Estimated by a model fitted to DFT

* theta-Al2O3 in C2/m, C at an interstitial site paired with P substituting for O at nearest-neighbour distance: ML-predicted HSE06 binding energy of the complex formed via P_O(+3) + C_i(+2) → P_O–C_i(+5) -0.79 eV
* 2H-MoS2 in P63/mmc, complex of the Fe interstitial and the C_S substitutional defect at nearest-neighbour separation: ML-predicted HSE06 binding energy (positive if they attract) (C_S(-1) + Fe_i(+1) → C_S–Fe_i(0)) 1.92 eV
* crystalline InGaZnO4, with Ga and Zn ordered in rows, nearest-neighbour pair of substitutional N on the O site and substitutional Si on the Zn site: ML-estimated HSE06 binding energy (attraction positive) for N_O(+3) + Si_Zn(+2) → N_O–Si_Zn(+5) -1.93 eV
* β-Ga2O3 in C2/m, complex of the Lu_Ga substitutional defect and the B_Ga substitutional defect at nearest-neighbour separation: ML-predicted HSE06 neutral-state association energy 0.29 eV
* sphalerite-type CdTe, complex of a Ga atom occupying a Cd site and I in place of one Te atom: ML-predicted HSE06 binding energy (positive if they attract) (between neutral defects) -0.13 eV
* monoclinic HfO2, nearest-neighbour configuration of In on the Hf sublattice and Na at an interstitial site: ML-predicted HSE06 binding energy of the pair in charge state +1 0.27 eV
* 4H-SiC, nearest-neighbour pair of H at an interstitial site and a single Te atom replacing Si: ML-predicted HSE06 pair binding energy for a Fermi level at the conduction band's bottom 0.52 eV
* Si (silicon), vanadium interstitial defect adjacent to a C interstitial defect: surrogate HSE06 binding energy (positive if they attract) (C_i(-1) + vanadium_i(0) → C_i–vanadium_i(-1)) 2.24 eV